Estimates, from a fitted model

ML-estimated electrical resistivity ρ [μΩ cm]
Ce₃Pt₂₁.₆₂Li₁.₃₈Si₁₁: 97
CeNiGa3: 57
Na₂PtGa₂: 35.3
cubic Re₀.₂₉Mo₀.₇₁C (Fm-3m, cubic): 41.2
Co₁.₂₄Ni₀.₀₁Ge: 118
cubic Rh₀.₃₂₄Pd₀.₇₅₆Ge (P2₁3, cubic): 78
Ti₂CoSe₄: 307
NdTa₇Mn₃B₁₂: 61